Output of a DFT surrogate for known or invented materials (not calculations).

Ti8W2Ir [C2/m], W and Ti on each other's sites, charge: 0; ML-DFT (r2SCAN); close anti-site pair energy -0.12 eV
HfCr5P3 [P21/m], Cr and Hf on each other's sites, charge: 0; ML-DFT (r2SCAN); close anti-site pair energy 1.85 eV
Zr3Mn2C5 [R-3m], (Mn_Zr + Zr_Mn) defect complex, charge: 0; ML-DFT (r2SCAN); close anti-site pair energy 2.27 eV
Te3SeO8 [P-1], (O_Se + Se_O) defect complex, charge: 0; ML-r2SCAN+rVV10; close anti-site pair energy 6.17 eV
Bi2S5 [P-1], (Bi_S + S_Bi) defect complex, charge: 0; ML-r2SCAN+rVV10; close anti-site pair energy 1.69 eV
Mg6SnGe2O12 [Pnma], (Mg_Sn + Sn_Mg) defect complex, charge: 0; ML-DFT (r2SCAN); close anti-site pair energy 1.02 eV
K3Dy2YSe6 [C2/m], (Dy_Y + Y_Dy) defect complex, charge: 0; ML-r2SCAN+rVV10; close anti-site pair energy -0.01 eV
SrGd2Se4 [I-42d], (Gd_Sr + Sr_Gd) defect complex, charge: 0; ML-r2SCAN+rVV10; close anti-site pair energy 0.58 eV
CuCoGaO4 [Imma], (Co_Cu + Cu_Co) defect complex, charge: 0; ML-r2SCAN+U; close anti-site pair energy 0.10 eV
Y12Zn6Sn [Im-3], Sn and Y on each other's sites, charge: 0; ML-DFT (r2SCAN); close anti-site pair energy 2.31 eV
Ca6Sr2Mg [C2/m], Ca and Sr on each other's sites, charge: 0; ML-DFT (r2SCAN); close anti-site pair energy -0.08 eV
Mg5Se4S [Immm], S and Se on each other's sites, charge: 0; ML-DFT (r2SCAN); close anti-site pair energy -0.09 eV